Surrogate-model predictions

Crystal  Functional  Remark  W_sep [J/m^2]
V2AlC(0001)/AgScSe2(10-10) interface  ML-predicted r2SCAN+rVV10  this method failed a lab check: work of separation  2.79